The ML-estimated thermal conductivity of Ge₂P equals 21.6 W m⁻¹ K⁻¹.
The ML-estimated thermal conductivity of Ca2.88Fe0.09Mn0.03Al2Ge2.5Si0.5O12 equals 9.5 W m⁻¹ K⁻¹.
The ML-estimated thermal conductivity of Na₃.₆Rb₀.₄O₆ equals 3.26 W m⁻¹ K⁻¹.
The ML-estimated thermal conductivity of FeSbY equals 0.64 W m⁻¹ K⁻¹.